In place of calculations or measurements, all entries below give a machine-learned model's estimate of what the named method would yield. Some random noise has been added.

The pair binding strength (energy by which the neutral pair lies below its separate neutral constituents) that surrogate HSE06 assigns to the 1NN complex of an empty Mg lattice site with Au on the Mg sublattice in rock-salt MgO is about 0.2 eV.
Applied to an interstitial Ru atom paired with P on the S sublattice at nearest-neighbour distance in ZnS (F-43m), surrogate HSE06 gives the defect binding energy (pair and separate parts all uncharged, positive means bound) as about 3.5 eV.
Surrogate HSE06 | a vacancy on the Cu sublattice in the first coordination shell of one Ni atom in place of a host Cu atom in cuprite Cu2O | neutral-pair binding energy (positive when the pair is more stable than its separate neutral parts) | 1.67 eV
If you need the pair dissociation energy (energy needed to split the neutral pair into isolated neutral defects) for SnO2 containing a single Sb atom replacing O and a single Ni atom replacing Sn as nearest neighbours, surrogate HSE06 gives about 3.1 eV.
[surrogate HSE06] The pair binding energy (neutral charge states, negative if unbound) for the Au-on-La substitution as a nearest neighbour of an extra C atom between lattice sites in LaAlO3 (R-3c) is about 3.8 eV.
System: a complex of an interstitial vanadium atom and a vacancy left by a missing O atom at nearest-neighbour separation in Cu2O (remark: all defects neutral); functional: surrogate HSE06; defect-pair binding energy: 0.4 eV.
For an extra Pd atom between lattice sites paired with interstitial vanadium at nearest-neighbour distance in cubic BN (remark: all defects neutral), surrogate HSE06 gives the binding energy as 3.5 eV.
For the pair stabilization energy (energy saved by combining two neutral defects into a neutral complex) for a defect pair in ZnTe (F-43m) with a single Te vacancy next to a single Zn vacancy, the surrogate HSE06 value is 3.52 eV.
The surrogate HSE06 number for the neutral-pair binding energy of Cr occupying one Mo site and Br substituting for S in adjacent positions in the monolayer MoS2 lattice is about 1.7 eV.
Using surrogate HSE06, we find that the binding energy (cost of moving the two defects far apart, all species neutral) for monolayer WSe2 with an extra Hf atom on the monolayer sitting right next to an extra Sc atom on the monolayer is 2.84 eV.
According to surrogate HSE06, the neutral binding energy (referenced to the two isolated neutral defects, positive if pairing is favoured) for Na on the Ga sublattice next to the Ba_Ga substitutional defect in GaSb equals about 1.2 eV.
